Machine-learning estimates, not calculations

Within ML-estimated r2SCAN+rVV10, PtTe(0001) with a FeCo(110) overlayer is found to have a W_sep of 1.95 J/m^2.

Ti₆O(0001) with an IrO₂(110) overlayer was studied in ML-estimated r2SCAN+rVV10, where its W_sep equals 6.59 J/m^2.

Within ML-estimated r2SCAN+rVV10, Im-3m K(110) on Fd-3m LaRh2(100) is found to have a W_sep of 1.02 J/m^2.

Within ML-estimated r2SCAN+rVV10, KPrO₂(101̄4) with a ThN(100) overlayer (remark: this method failed a lab check: work of separation) is found to have a W_sep of 1.43 J/m^2.

tetragonal GeO₂(100) with a CsAu(110) overlayer was studied in ML-estimated r2SCAN+rVV10, where its W_sep equals 0.6 J/m^2.

YbIn(100) with a ScGe(111) overlayer was studied in ML-estimated r2SCAN+rVV10, where its W_sep equals 1.79 J/m^2.

P21/m TiS3(10-1) on Cmcm La3TaO7(001) was studied in ML-estimated r2SCAN+rVV10, where its W_sep equals 0.76 J/m^2.

Ir₂Si(001) with a NbTe₂(201̄) overlayer was studied in ML-estimated r2SCAN+rVV10, where its W_sep equals 1.23 J/m^2.

Within ML-estimated r2SCAN+rVV10, Li₃P(0001) with a Ge₂Sb₂Te₅(0001) overlayer is found to have a W_sep of 0.52 J/m^2.

Within ML-estimated r2SCAN+rVV10, MoSi₂(110) with a Pt₂B(0001) overlayer is found to have a W_sep of 3.93 J/m^2.

Within ML-estimated r2SCAN+rVV10, WS₂(0001) with a La₁₀Si₈O₃(101̄0) overlayer (remark: this method failed a lab check: work of separation) is found to have a W_sep of 0.86 J/m^2.

Within ML-estimated r2SCAN+rVV10, Fd-3m LaRu2(100) on Fm-3m MgS(100) (remark: this method failed a lab check: work of separation) is found to have a W_sep of 1.47 J/m^2.

Within ML-estimated r2SCAN+rVV10, BiO₂(111) with an AgCuS(001) overlayer is found to have a W_sep of 1.48 J/m^2.

Within ML-estimated r2SCAN+rVV10, OsSb₂(110) with an In(001) overlayer (remark: this method failed a lab check: work of separation) is found to have a W_sep of 1.43 J/m^2.

ZrIr₃(111) with a B₁₃C₂(0001) overlayer was studied in ML-estimated r2SCAN+rVV10, where its W_sep equals 5.86 J/m^2.

Within ML-estimated r2SCAN+rVV10, Ac(100) with a LaRh₂(110) overlayer is found to have a W_sep of 3.09 J/m^2.

Within ML-estimated r2SCAN+rVV10, FeNi(001) with a LaRh₂(100) overlayer is found to have a W_sep of 3.53 J/m^2.

Tl(0001) on top of Nb-terminated NbB₂(0001) was studied in ML-estimated r2SCAN+rVV10 (remark: this method has passed no lab check, and failed one on pairs that react), where its W_sep equals 2.39 J/m^2.

Ca₂AsI(0001) with a HgIn(101̄4) overlayer was studied in ML-estimated r2SCAN+rVV10 (remark: this method failed a lab check: work of separation), where its W_sep equals 0.53 J/m^2.

Within ML-estimated r2SCAN+rVV10, TiSe(101̄0) with a TiGa₃(101) overlayer is found to have a W_sep of 1.78 J/m^2.

Within ML-estimated r2SCAN+rVV10, Lu₂O₃(100) with a NbB(010) overlayer (remark: this method failed a lab check: work of separation) is found to have a W_sep of 1.65 J/m^2.

RuB₂(110) with a Sn(100) overlayer was studied in ML-estimated r2SCAN+rVV10, where its W_sep equals 1.72 J/m^2.

La(001) on MgAl2O4(001) (spinel structure) was studied in ML-estimated r2SCAN+rVV10 (remark: this method failed a lab check: a work of adhesion's change between two substrates), where its W_sep equals 0.72 J/m^2.

RbTbS₂(101̄4) with a NbAu₂(101̄0) overlayer was studied in ML-estimated r2SCAN+rVV10 (remark: this method failed a lab check: work of separation), where its W_sep equals 1.99 J/m^2.